At the ML-r2SCAN level, Na₅La₆Ge₈Bi₃ (No. 1) shows an A^U of 0.40. At the ML-r2SCAN level, Zr₂Ni₂Ru₂InAl (No. 115) shows an A^U of 0.57. At the ML-r2SCAN level, Hf₃Au (No. 123) shows an A^U of 0.85. According to ML-r2SCAN, Mg3Ag2Zn (P4/mmm) has an A^U of 4.4. At the ML-r2SCAN level, Ca₂PtGe₂ (No. 12) shows an A^U of 0.273. According to ML-r2SCAN, ScRuCuLa (No. 47) has an A^U of 0.65. According to ML-r2SCAN+U, Cr₃O₅Mn (No. 4) has an A^U of 0.229. At the ML-r2SCAN+rVV10 level, La4AsTeSe2 (P2/m) shows an A^U of 2.34. According to ML-r2SCAN+U, KPb₂Mg₂V₃O₁₂ (No. 142) has an A^U of 0.101. According to ML-r2SCAN+rVV10, Sc₃TiMnP₅ (No. 129) has an A^U of 0.43. At the ML-r2SCAN level, Eu₃Cu₂Sn₂ (No. 71) shows an A^U of 0.77. According to ML-r2SCAN, Ir₂Ge₅ (No. 15) has an A^U of 0.82. According to ML-r2SCAN, La₁₄Mg₉In₇Ir₃Au₂ (No. 65) has an A^U of 0.45. According to ML-r2SCAN+U, NiMn₂Pb₃(SO₄)₆ (No. 146) has an A^U of 0.30. According to ML-r2SCAN+U, ZnP₁₁O₁₆ (No. 21) has an A^U of 2.03. According to ML-r2SCAN+rVV10, Y₅SiS₅ (No. 12) has an A^U of 0.68. At the ML-r2SCAN level, Cs₂Sr₃As₄O₁₀ (No. 135) shows an A^U of 0.82. According to ML-r2SCAN, Ti₄AuAlC₂ (No. 6) has an A^U of 0.37. According to ML-r2SCAN+rVV10, C₁₄H₈Mn₂N₁₂Mo (No. 2) has an A^U of 2.53. According to ML-r2SCAN, La3BiO3 (C2/m) has an A^U of 0.32. At the ML-r2SCAN+rVV10 level, C₄H₆Cl₂N₂OTc (No. 2) shows an A^U of 2.9. According to ML-r2SCAN, Zr₃W₂N₃ (No. 129) has an A^U of 0.165. At the ML-r2SCAN level, NaLi₃Hg₂O₄ (No. 166) shows an A^U of 4.4. At the ML-r2SCAN level, Zr₂AuB₂ (No. 12) shows an A^U of 0.80.